Machine-learning estimates, not calculations

1. Pm-3n Nb3Sn(110) on Cmcm V2B3(010): ML-estimated r2SCAN+rVV10 work of separation W_sep 5.12 J/m²
2. MnSb (10-10)/Nb3Ge (110): ML-estimated r2SCAN+rVV10 work of separation W_sep 2.88 J/m²